These calculated values have been blurred a little, so none is exact

Calculations on Cl migration by the vacancy mechanism in ZnSe in F-43m (zinc-blende, on Se's site, paired with a vacancy of Se, charge +1) with approximate DFT-r2SCAN yield a migration barrier in all three dimensions of 1.99 eV.